Estimates from a network trained on simulations for materials that may not exist (not calculations)

## Rh<sub>8</sub>Pd<sub>15</sub>Ir<sub>12</sub>Co<sub>3</sub>Zn<sub>2</sub> (space group R-3m, rhombohedral)
ML-DFT (r2SCAN) results
E<sub>f</sub>: 0.0 eV/atom

## Cu<sub>4</sub>Si<sub>4</sub>Sn<sub>7</sub>Pt (space group R3m, rhombohedral)
ML-DFT (r2SCAN) results
E<sub>f</sub>: 0.0 eV/atom

## In<sub>5</sub>CuTe<sub>8</sub> (space group P-42m, tetragonal)
ML-DFT (r2SCAN) results
E<sub>f</sub>: -0.4 eV/atom

## Ba2HfSe3S (space group C2/m)
ML-hybrid DFT (HSE06) results
E<sub>f</sub>: -2.0 eV/atom